Nb₅WB₄ in P4/mmm, tetragonal was studied in ML-r2SCAN meta-GGA, where its figure of merit ρλ along the optimal transport axis equals 13.2 ×10⁻¹⁶ Ω m².